Learned estimates of DFT results for possibly hypothetical materials (not simulated directly).

When a (20-23)-oriented ZnAs surface (space group #194) is calculated with ML-DFT (r2SCAN), the electron work function is 4.81 eV. We ran ML-DFT (r2SCAN) on a (11-20)-oriented Ti10C9Bi surface (space group #156) and found that its electron work function is 3.82 eV.